Estimated by a model fitted to DFT

ML-estimated DFT-HSE06 run on ferroelectric orthorhombic hafnia, complex of a manganese interstitial and phosphorus replacing hafnium (remark: shallow levels aren't counted) finished: (4−/6−) thermodynamic transition level above the valence band edge = 5.85 eV
surrogate DFT-HSE06 run on alpha-quartz germania, complex of the germanium vacancy and silver replacing germanium (remark: shallow levels aren't counted) finished: (+/0) thermodynamic transition level above the valence band edge = 1.28 eV
surrogate DFT-HSE06 run on wurtzite gallium nitride, complex of boron replacing gallium and boron replacing gallium finished: pairing energy (> 0 is attractive) for (B_{Ga}–B_{Ga})× formed from B_{Ga}× + B_{Ga}× = -0.05 eV
estimated DFT-HSE06 run on hafnium silicate in I41/amd, No. 141, complex of a sodium interstitial and barium replacing hafnium finished: pairing energy (> 0 is attractive) for E_F = E_v + E_g/2 = 1.14 eV